Rough figures, taken from calculations and perturbed at random

α-Al2O3 [R-3c], C substituting for O paired with Zr at an Al site / approximate HSE06 / ε(+2/+1) above the valence band maximum 2.7 eV
3C-SiC [F-43m], O_C-V_C pair / approximate HSE06 / CBM-referenced depth of ε(+4/+3) 2.04 eV
TiN [Fm-3m], interstitial C atom, rock-salt / approximate r2SCAN / long-range migration barrier (in all three dimensions) 2.28 eV
wurtzite GaN [P63mc], Be on the Ga site paired with an extra, interstitial F atom / approximate HSE06 (remark: Be_Ga–F_i(+1) can rearrange into a lower defect; Be_Ga–F_i can rearrange into a lower defect; F_i can rearrange into a lower defect) / binding energy of the +1 complex 2.11 eV
hafnon, HfSiO4, La atom occupying a Hf site / approximate HSE06 / 0/-1 ionization level above the VBM 0.96 eV
zinc-blende GaAs, 0 state of He_i / approximate r2SCAN / migration energy (in all three dimensions) 1.08 eV
AlAs, Sn interstitial with charge 0, zinc-blende / approximate HSE06 / long-range migration barrier (in all three dimensions) 0.66 eV
wurtzite ZnO, N on O's site next to Sn on Zn's site / approximate HSE06 / binding energy (positive if they attract) (between neutral defects) 2.82 eV
In2O3 [Ia-3], interstitial He diffusion, bixbyite, charge 0 / approximate r2SCAN / diffusion barrier (in all three dimensions) 1.16 eV
rhombohedral LaAlO3, +2 state of mobile interstitial Ag, unpaired electrons: 1 / approximate r2SCAN / migration enthalpy (in all three dimensions) 1.94 eV
diamond cubic Si [Fd-3m], Al_Si-B_Si pair / approximate HSE06 / fixed-charge binding energy (q = -2) -0.34 eV
β-Ga2O3, Ge_Ga-Zr_Ga pair / approximate HSE06 / equilibrium binding energy at mid-gap -0.82 eV
rock-salt MgO, vacancy left by a missing Mg atom paired with an interstitial H atom at nearest-neighbour distance / approximate HSE06 / ε(-1/-3) above the valence band maximum 6.37 eV
HfZrO4 [Pc], W_Hf substitution, an ordered alloy / approximate HSE06 / E(0/-1) − E_VBM 4.44 eV
cubic GaSb, complex of Be substituting for Ga and a vacant Ga site at nearest-neighbour separation / approximate HSE06 (remark: Be_Ga–v_Ga(-1) may not be converged) / stabilization energy of the pair in Be_Ga(-1) + v_Ga(-1) + h⁺ → Be_Ga–v_Ga(-1) 0.09 eV
alpha-SnO, F_O-V_O pair / approximate HSE06 / binding energy at E_F = the valence band's top 0.23 eV